C12H10PI3N2 [No. 2] by ML-HSE06 hybrid DFT -> estimated band gap 2.88 eV
InSbO4 [No. 14], one indium and one antimony atom with their lattice sites swapped, charge: 0 by ML-r2SCAN meta-GGA -> swap energy ΔE_swap for two nearby atoms 1.33 eV
amorphous Al2O3 with a MnMo overlayer by ML-r2SCAN meta-GGA (remark: a learned potential made the glass) -> work of separation W_sep without relaxation 2.36 J m⁻²
melt-quenched amorphous SiLaTaOx (Si:La:Ta = 65:25:10) by ML-r2SCAN meta-GGA (remark: a learned potential made the glass) -> energy of formation per atom -3.12 eV per atom
Mo3Au2N2 [No. 194], neutral vacant N site (Va_{N}), N-rich by ML-r2SCAN meta-GGA -> formation energy E_f 1.56 eV
SnIr2Te6 [R3] by ML-r²SCAN+rVV10 -> ΔEf -0.27 eV per atom
SrGa2O4 [Pnma] by ML-r2SCAN meta-GGA -> r2SCAN electronic dielectric constant 4.01
ThPtGe [P4/nmm], (001) surface by ML-RPBE -> DFT-RPBE adsorption energy E_ads of C 2.84 eV
Ag3F2 [No. 166] by ML-r²SCAN+rVV10 -> bulk modulus 99 GPa
La4SnSi [P21/m] by ML-r2SCAN meta-GGA -> ΔEf -0.63 eV per atom
Be3B8O6N6 [No. 25] by ML-HSE06 hybrid DFT -> electronic dielectric constant 3.15
BiGaO3 [R3c], (11-20) surface by ML-r2SCAN meta-GGA -> γ_surf 1.05 J m⁻²
melt-quenched amorphous Nb–H (81 at.% Nb and 19 at.% H, density 2.191 g/cm³) by ML-r²SCAN+rVV10 (remark: a learned potential made the glass) -> ΔE_form 0.13 eV per atom
two-layer LiAlGe2Te6 slab by ML-r²SCAN+rVV10 (remark: this method failed a lab check) -> interfacial work of separation 0.269 J m⁻²
Ag2MnSnSe4 [No. 31] by ML-r²SCAN+rVV10 -> estimated band gap 0.53 eV
C13H9Cl2NO3S [No. 2] by ML-HSE06 hybrid DFT -> estimated band gap 3.87 eV
Ir3Bi2S2 [No. 166] by ML-r2SCAN meta-GGA -> estimated band gap 0.00 eV
Tm2Te4O11 [No. 15], vacant O site (Va_{O}), in the growth that favours it most by ML-r²SCAN with HSE06 band edges (remark: further charges may be stable) -> defect formation energy E^f for a mid-gap Fermi level 1.58 eV
Co2Ge3Te3 [No. 148], Te-site N (N_{Te}) by ML-r²SCAN with HSE06 band edges (remark: further charges may be stable) -> transition level ε(0/-) measured from the VBM 0.33 eV
CuAu(101) on WO3(010) (monoclinic tungsten trioxide structure) by ML-r²SCAN+rVV10 (remark: this method failed a lab check) -> ideal work of separation (W_sep) 0.57 J m⁻²
amorphous Hf40Ti39Y21 oxide by ML-r²SCAN+rVV10 (remark: a learned potential made the glass) -> density ρ 6.56 g/cc
Zr2Ir3Zn9 [Cmcm], (110) surface by ML-r2SCAN meta-GGA -> WF 4.19 eV
Cu3Sr(OH)6Br2 [No. 164], at 300 K by ML-r²SCAN+rVV10 -> phonon thermal conductivity of the isotopically pure crystal 3.05 W/(m K)
Nb4N5 on In2AsP(001) by ML-r2SCAN meta-GGA -> interface energy per unit area 1.49 J m⁻²